Estimates from a network trained on simulations for possibly hypothetical materials:

Formula & Space group & System & Theory & Remark & Result \\
\hline
GaGeRu2 & P4/mnc & - & ML-r2SCAN & without LO-TO splitting & highest Γ-point phonon frequency 255 cm-1 \\
AsCa4LaSe4 & I4/m & neutral Vac_Se center, Se-rich conditions & ML-r²SCAN+rVV10 & - & energy of formation 5.00 eV \\